Estimates for ideal, clean interfaces

* Al(111)/lithium niobate-type LiNbO₃(112̄0): ML-predicted r2SCAN+rVV10 (remark: this method failed a lab check: a work of adhesion's change between two substrates) W_sep 1.29 J m⁻²
* LaH₂(111) on a CoGe(001) substrate: ML-predicted r2SCAN+rVV10 W_sep 2.81 J m⁻²
* hexagonal NbN(101̄0) on a Ca₄As₂O(101) substrate: ML-predicted r2SCAN+rVV10 (remark: this method failed a lab check: work of separation) W_sep 1.28 J m⁻²
* Pm-3m TiTc(100) on Pm-3m SmRh(100): ML-predicted r2SCAN+rVV10 W_sep 4.75 J m⁻²
* Pm-3n Mo3Si(110) on Fm-3m Ni(111): ML-predicted r2SCAN+rVV10 W_sep 4.33 J m⁻²
* Cu₃NbS₄(110) on a RbDyO₂(101̄4) substrate: ML-predicted r2SCAN+rVV10 W_sep 0.91 J m⁻²
* IrO₂(110) on a ScPdSb(100) substrate: ML-predicted r2SCAN+rVV10 (remark: this method failed a lab check: work of separation) W_sep 2.65 J m⁻²
* P63/mmc Sc2O2S(0001) on F-43m BAs(111)B: ML-predicted r2SCAN+rVV10 W_sep 1.29 J m⁻²